Calculated results with some random noise added

formula & system & theory & remark & result \\
\hline
Hf0.5Zr0.5O2 in hafnia's polar orthorhombic form, with Hf and Zr in alternate (001) planes & F on O's site next to a vacancy of Hf & approximate HSE06 & F_O–v_Hf(+1) can rearrange into a lower defect; the host may rearrange around F_O–v_Hf(+1); the host may rearrange around F_O–v_Hf(0); F_O–v_Hf can rearrange into a lower defect & thermodynamic +1/0 level above the valence band 0.96 eV \\
monoclinic HfO2 & Sc substituting for Hf next to the In-on-Hf substitution & approximate HSE06 & - & binding energy (positive if they attract) (In_Hf(0) + Sc_Hf(-1) → In_Hf–Sc_Hf(-1)) 0.01 eV \\
wurtzite GaN & substitutional Al on the Ga sublattice next to an As_N substitution & approximate HSE06 & - & binding energy (positive if they attract) (Fermi level at the conduction band's bottom) 0.08 eV \\
diamond & nearest-neighbour pair of a single S atom replacing C and a single As atom replacing C & approximate HSE06 & As_C–S_C(+3) may not be converged & pair binding energy for a Fermi level at the valence band's top -3.43 eV \\
α-Al2O3 & F_O-Hf_Al pair & approximate HSE06 & - & stabilization energy of the pair in F_O(+1) + Hf_Al(0) → F_O–Hf_Al(+1) 0.11 eV \\
hexagonal BN & N_B-Si_B complex & approximate HSE06 & the host may rearrange around N_B–Si_B(0); the host may rearrange around N_B–Si_B(-1) & transition level above valence band (0/-1) 3.83 eV \\
wurtzite AlN & Si substituting for Al paired with a vacant N site & approximate HSE06 & - & +2/+1 ionization level above the VBM 3.37 eV \\
monoclinic ZrO2 & La-on-Zr substitution adjacent to the Y_Zr substitutional defect & approximate HSE06 & - & binding energy for all-neutral constituents 1.04 eV \\